Task: estimate the ML-r²SCAN result for TlRhS2O8 [P-3m1].
Answer: c-axis hole effective mass 9.1 m0

Q: What does ML-r2SCAN+rVV10 give for monoclinic C₁₀As₁₈Sb₂O₈Zn [P2₁/c]?
A: The c-axis hole effective mass is 1.50 m0.

Q: What does ML-r²SCAN give for KInMo2O8 [P-3m1]?
A: The c-axis hole effective mass is 6.2 m0.

Q: What does ML-r2SCAN+U give for orthorhombic Ge₅FeO₄(BO₃)₂ [Pmc2₁]?
A: The c-axis hole effective mass is 17.9 m0.

Q: What does ML-r²SCAN give for monoclinic Ag₂₀Te₃MoAs₄O₁₆ [Cc]?
A: The c-axis hole effective mass is 2.49 m0.

Q: What does ML-r2SCAN+rVV10 give for rhombohedral Y₃Ag₃ZrS₈ [R3̄m]?
A: The c-axis hole effective mass is 0.72 m0.

Q: What does ML-r²SCAN give for monoclinic BaY₆Ga₃Fe₂Au₃S₁₈ [Pc]?
A: The c-axis hole effective mass is 6.9 m0.

Q: What does ML-r²SCAN give for tetragonal LiSc(SeO₄)₂ [I4̄]?
A: The c-axis hole effective mass is 8.2 m0.